Estimates for ideal, clean interfaces

Fd-3m Ag2MoO4(110) on Pm-3m LaAlO3(110)
functional: ML-estimated r²SCAN+rVV10
work of separation: 1.59 J/m2

Pm-3m LaPd3(110) on Cmcm Pd3S(001)
functional: ML-estimated r²SCAN+rVV10
work of separation: 3.15 J/m2

film of Mg(10-11) (P63/mmc) on Ru7B3(10-10) (P63mc)
functional: ML-estimated r²SCAN+rVV10
work of separation: 3.5 J/m2

film of Hf2Si(101) (I4/mcm) on CuGaSe2(110) (I-42d)
functional: ML-estimated r²SCAN+rVV10
remark: this method failed a lab check: work of separation
work of separation: 1.89 J/m2